| Formula | Theory | Remark | Work of separation W_sep [J/m^2] |
|---|---|---|---|
| P4/nmm PrOBr(001) on I222 Ag2BaSnSe4(100) | ML-r2SCAN+rVV10 | this method failed a lab check | 0.20 |